Estimates for ideal, clean interfaces

crystal & theory & remark & interface separation energy [J/m²] \\
\hline
Pt(111) [Fm-3m] grown on Rb₂PtCl₆(111) [Fm-3m] & ML-predicted r2SCAN+rVV10 & this method failed a lab check: work of separation & 0.7 \\
Fd-3m LuRh2(110) on P63/mmc Ti(0001) & ML-predicted r2SCAN+rVV10 & - & 5.16 \\